Within ML-r2SCAN+rVV10, C$_{12}$H$_{12}$Y$_{4}$O$_{8}$P$_{2}$Mg$_{2}$ (P2$_{1}$/c, #14) is found to have a hole effective mass of 3.8 m_0. amorphous Si94Ga6 oxide was studied in ML-r²SCAN (remark: a learned potential made the glass), where its static dielectric constant ε$_{0}$ equals 3.95. Within ML-r²SCAN, a-La$_{33}$C$_{30}$H$_{37}$ (at.%, density 2.169 g/cm³) (remark: a learned potential made the glass) is found to have a static dielectric constant ε$_{0}$ of 17.5. Within ML-r2SCAN+rVV10 with HSE06 band edges, a vacancy on the sulfur sublattice (V$_{S}$) in ordered Mg$_{0.75}$Hg$_{0.25}$S (P$\bar{3}$m1, #164) (growth conditions most conducive to defect formation) (remark: further charges may be stable) is found to have a defect formation energy with E$_{F}$ halfway between the VBM and CBM of 1.61 eV. a-Ge$_{22}$As$_{11}$Se$_{67}$ (at.%) was studied in an ML model of a learned potential, where its specific mass equals 3.97 g/cc. the a-SiO$_{2}$/a-HfO$_{2}$ heterostructure with a ternary oxide interlayer of 50 cation% Al and 50 cation% Ho was studied in ML-r²SCAN (remark: a learned potential made the glass; this method failed a lab check; the HfO2 is largely crystalline), where its V$_{t}$ shift equals -0.152 V. K$_{3}$Y$_{2}$ErTi$_{3}$S$_{12}$ (Pc, #7) was studied in ML-r2SCAN+rVV10, where its electron effective mass m* equals 1.90 m_0. Within ML-r2SCAN+rVV10, SrHfO$_{3}$ (101) (Pnma)/GaN (100) (F$\bar{4}$3m), coincidence cell 2 (remark: this method failed a lab check) is found to have an ideal work of separation of 2.96 J/m^2.